Compound; Space group; Case; Functional; Remark; Result
2L-SnCl2; -; -; ML-r2SCAN+rVV10; this method failed a lab check; energy per unit area required to separate the layers 0.25 J/m2
Ag1 As3 Cu2 Hf3 Si3; P4/nmm; -; ML-r2SCAN; -; heat of formation -0.6 eV per atom
amorphous HfO2–TcRu interface; -; -; ML-r2SCAN; "a learned potential made the glass; this method failed a lab check"; metal gate effective work function 4.2 eV
Mg1 O6 V2; Pbcn; -; ML-HSE06; -; predicted band gap 3.6 eV
NbWTe4; Cm; (010) surface; ML-r2SCAN; -; work function 4.9 eV
zircon-type ZrSiO4(101) with a Na(110) overlayer; -; -; ML-r2SCAN+rVV10; this method failed a lab check; reversible work per unit area to separate the interface into two free surfaces 1.1 J/m2
Ga0.3125Al0.6875Sb/In0.8125Al0.1875As0.125P0.5625Sb0.3125 heterojunction grown on InAs(001); -; -; ML-HSE06 + spin-orbit coupling; this method failed a lab check; barrier height for electrons going from Al0.6875Ga0.3125Sb to In0.8125Al0.1875As0.125P0.5625Sb0.3125 -0.8 eV
Cd1 Mg2 O6 Se1; P-1; -; ML-HSE06; -; ε_∞ 2.9
Cu1 F12 O4 Pa2 Se2; Fdd2; -; ML-r2SCAN; -; predicted band gap 1.8 eV
NH4VO3; Pbcm; -; ML-HSE06; -; predicted band gap 4.6 eV
amorphous Ge49Nb51; -; -; ML-r2SCAN; a learned potential made the glass; density ρ 7.5 g/cc
orthorhombic Ti9Se2(010) grown on cubic SrO(100); -; -; ML-r2SCAN+rVV10; this method failed a lab check; work per unit area to separate the interface into two free surfaces 1.0 J/m2
Cl6 Cr1 Ir1; C2; -; ML-r2SCAN+U+rVV10; without LO-TO splitting; highest phonon wavenumber at q = 0 (without LO–TO splitting) 363 cm^-1
Cr1 O4 Ta1; Imma; -; ML-r2SCAN+U and HSE06; -; ε_∞ 4.7
Ga0.375In0.625As/Al0.8125In0.1875P heterojunction grown on InAs0.5625P0.4375(001); -; -; ML-HSE06 + spin-orbit coupling; this method failed a lab check; barrier height for electrons going from In0.625Ga0.375As to In0.1875Al0.8125P 0.6 eV
β-Ga1.75In0.25O3/β-AlGaO3 heterojunction grown on β-In0.25Ga1.75O3(010); -; -; an ML model of a dielectric-dependent hybrid + spin-orbit coupling; this method failed a lab check; barrier height for holes going from β-In0.25Ga1.75O3 to β-AlGaO3 -0.1 eV